Note: every value here is a machine-learned estimate of the named method's result; none was calculated or measured. Some random noise has been added.

The segregation energy per atom (most stable interface position minus a position inside the semiconductor) obtained with estimated r2SCAN meta-GGA for the manganese interstitial at the interface of V3Pt (relaxed from COD 1538794) on Si (111) (remark: an idealized interface) is about -1.17 eV.
If estimated r2SCAN+rVV10 is used for In (101)/TiSi-terminated Ti5Si3 (10-11) with 11.5 oxygen atoms per square nanometre between film and substrate (remark: this method has passed no lab check, and failed one on pairs that react), the resulting work of separation after relaxation is about 0.6 J m-2.
As for a defect pair of Zn substituting for Si and P substituting for C in 4H-CSi, the association energy for neutral pair from neutral constituents (> 0 is attractive) with estimated HSE06 hybrid DFT comes out at 3.9 eV.
Here the E_bind (positive means attraction) for neutral defects for a pair made of Sb at the O position and C at the O position in anatase TiO2 (#141) is given by estimated HSE06 hybrid DFT as 1.9 eV.
